Neural-network predictions for materials that may not exist.

Nb$_{3}$Co/a-HfO$_{2}$ was studied in ML-r²SCAN (remark: a learned potential made the glass; this method failed a lab check), where its gate electrode EWF equals 3.76 eV.